Estimates from a network trained on simulations for real and hypothetical materials (not simulated directly):

Q: What does ML-r2SCAN+rVV10 with HSE06 band edges give for a Pd dopant on a Cd site (Pd_Cd) in Cd4Te3S (Pmn21) (in the growth limit that most favours this defect) (remark: further charges may be stable)?
A: The E_form (E_F at midgap) is 1.47 eV.